Rough figures, taken from calculations and perturbed at random

Q: What does approximate HSE06 give for the N_O substitutional defect paired with Mg at a site normally held by Hf at nearest-neighbour distance in monoclinic HfO2 (space group P21/c) (remark: the host may rearrange around Mg_Hf–N_O(+5); Mg_Hf–N_O(+5) may not be converged; Mg_Hf–N_O(+3) has rearranged away from the named sites)?
A: The transition level above valence band (+5/+3) is 0.53 eV.

Q: What does approximate HSE06 give for Sr on La's site next to a vacancy of La in rhombohedral LaAlO3 (remark: Sr_La–v_La(-2) has rearranged away from the named sites; the host may rearrange around Sr_La–v_La(-2))?
A: The energy lowering upon pairing, Sr_La(-1) + v_La(-1) → Sr_La–v_La(-2) is 0.13 eV.

Task: estimate the approximate HSE06 result for the Ga_Si-Na_i pair in low quartz (SiO2).
Answer: binding energy (positive if they attract) (Ga_Si(0) + Na_i(+1) → Ga_Si–Na_i(+1)) 0.42 eV

Task: estimate the approximate HSE06 result for a Zn_Al substitution in alpha-Al2O3 (space group R-3c).
Answer: (0/-1) level measured from the valence band maximum 0.43 eV

Task: estimate the approximate HSE06 result for a single N atom replacing O directly beside substitutional In on the Sn site in cassiterite (SnO2).
Answer: binding energy with pair and constituents neutral 0.31 eV

Task: estimate the approximate HSE06 result for substitutional Y on the Zr site in the first coordination shell of the P_Si substitutional defect in zircon-type ZrSiO4.
Answer: pair binding energy at total charge +1 -0.27 eV

Q: What does approximate HSE06 give for a vacancy of W next to interstitial H in tungstenite (WS2) (space group P63/mmc)?
A: The binding energy of the -1 complex is 1.98 eV.

Task: estimate the approximate r2SCAN result for P on the Ge site paired with a Ge vacancy with charge -2 in Ge (diamond-cubic, unpaired electrons: 1) (remark: At the lowest form or the saddle a carrier is only weakly bound, and spreads over much of the supercell).
Answer: migration energy (in all three dimensions) 1.15 eV

Q: What does approximate HSE06 give for oxygen at a phosphorus site paired with a S_P substitution in zinc-blende GaP (space group F-43m)?
A: The binding energy with the Fermi level at the valence band's top is -0.24 eV.

Task: estimate the approximate HSE06 result for a nearest-neighbor pair of an O atom occupying an As site and an In_Ga substitution in zinc-blende GaAs.
Answer: +1/-1 thermodynamic level below the CBM 0.8 eV

Q: What does approximate HSE06 give for Ge on the Si sublattice adjacent to Ga substituting for Si in 4H-SiC (space group P63mc)?
A: The fixed-charge binding energy (q = 0) is -0.43 eV.

Task: estimate the approximate r2SCAN result for Si substituting Co and migrating via a Co vacancy in hcp Co.
Answer: migration energy (within the (0 0 1) plane) 0.68 eV

Task: estimate the approximate HSE06 result for the nearest-neighbour pair of interstitial F and an interstitial F atom in bixbyite In2O3 (space group Ia-3) (remark: F_i–F_i can rearrange into a lower defect).
Answer: transition level above valence band (-1/-2) 1.41 eV

Task: estimate the approximate r2SCAN result for Ca atom at an interstitial site in charge state +2 in AlAs (space group F-43m) (zinc-blende).
Answer: migration energy (in all three dimensions) 1.54 eV

Q: What does approximate HSE06 give for Mg at a site normally held by Ti directly beside Na on the Sr sublattice in tetragonal SrTiO3 (space group I4/mcm) (remark: sensitive to the host's soft mode; the perfect host can distort, which the reference lacks; the host may rearrange around Mg_Ti–Na_Sr(-1))?
A: The -1/-3 ionization level above the VBM is 0.94 eV.

Task: estimate the approximate HSE06 result for Sb on Si's site next to a vacancy of Si in silicon.
Answer: 0/-1 level relative to the VBM 0.62 eV